{"formula": "Y3InN4", "sg": "Cmcm", "case": "at 300 K", "xc": "ML-r2SCAN meta-GGA", "isotopically pure lattice thermal conductivity [W/(m K)]": 13}
{"formula": "GaSiCN", "sg": "P3m1", "case": "temperature: 300", "xc": "ML-r2SCAN meta-GGA", "mean lattice thermal conductivity with one isotope of each element at 300 K by the Boltzmann equation in r2SCAN [W/(m K)]": 240}
{"formula": "tetragonal magnesium calcium telluride (MgCaTe₂)", "sg": "P4̄m2, no. 115", "xc": "ML-r2SCAN meta-GGA", "mean lattice thermal conductivity with one isotope of each element at 300 K by the Boltzmann equation in r2SCAN [W/(m K)]": 5}
{"formula": "monoclinic MnO₆SbSn", "sg": "C2/c, no. 15", "case": "calculated at 300 K", "xc": "ML-r²SCAN+U", "isotopically pure lattice thermal conductivity [W/(m K)]": 10}
{"formula": "orthorhombic AsInMg₂N₄", "sg": "Pmn2₁, no. 31", "xc": "ML-r2SCAN meta-GGA", "mean lattice thermal conductivity with one isotope of each element at 300 K by the Boltzmann equation in r2SCAN [W/(m K)]": 41}
{"formula": "tetragonal ordered Hg₀.₅Zn₀.₅S", "sg": "I4̄2d, no. 122", "xc": "ML-r2SCAN meta-GGA", "mean lattice thermal conductivity with one isotope of each element at 300 K by the Boltzmann equation in r2SCAN [W/(m K)]": 1.2}
{"formula": "rhombohedral Al₃B₄O₁₂Tm", "sg": "R32, no. 155", "case": "calculated at 300 K", "xc": "ML-r2SCAN meta-GGA", "isotopically pure lattice thermal conductivity [W/(m K)]": 10}
{"formula": "monoclinic C₁₃H₁₈BrNO", "sg": "P2₁, no. 4", "xc": "ML-r2SCAN meta-GGA", "mean lattice thermal conductivity with one isotope of each element at 300 K by the Boltzmann equation in r2SCAN [W/(m K)]": 1.1}
{"formula": "tetragonal ordered Hf₀.₅Zr₀.₅O₂", "sg": "I4₁md, no. 109", "case": "calculated at 300 K", "xc": "ML-r2SCAN meta-GGA", "isotopically pure lattice thermal conductivity [W/(m K)]": 11}
{"formula": "trigonal ordered HfSe₁.₅S₀.₅", "sg": "P3̄m1, no. 164", "case": "calculated at 300 K", "xc": "ML-r²SCAN+rVV10", "isotopically pure lattice thermal conductivity [W/(m K)]": 7}
{"formula": "CaSiAs2", "sg": "I-42d", "xc": "ML-r²SCAN+rVV10", "mean lattice thermal conductivity with one isotope of each element at 300 K by the Boltzmann equation in r2SCAN [W/(m K)]": 1.3}
{"formula": "trigonal LaO₈P₂Y", "sg": "P3̄m1, no. 164", "case": "calculated at 300 K", "xc": "ML-r2SCAN meta-GGA", "isotopically pure lattice thermal conductivity [W/(m K)]": 2.2}
{"formula": "orthorhombic lithium cadmium gallium selenide (LiCd₂GaSe₄)", "sg": "Pmn2₁, no. 31", "case": "calculated at 300 K", "xc": "ML-r²SCAN+rVV10", "isotopically pure lattice thermal conductivity [W/(m K)]": 3}
{"formula": "tetragonal Ca₂Ge₄Mg₃S₁₆Tl₂Zn₂", "sg": "I4̄2d, no. 122", "xc": "ML-r2SCAN meta-GGA", "mean lattice thermal conductivity with one isotope of each element at 300 K by the Boltzmann equation in r2SCAN [W/(m K)]": 0.5}
{"formula": "Ag2S2O7", "sg": "P-1", "case": "at 300 K", "xc": "ML-r2SCAN meta-GGA", "isotopically pure lattice thermal conductivity [W/(m K)]": 0.6}
{"formula": "triclinic CoHo₂O₁₄S₂Se₂", "sg": "P1̄, no. 2", "case": "calculated at 300 K", "xc": "ML-r²SCAN+U", "isotopically pure lattice thermal conductivity [W/(m K)]": 1.5}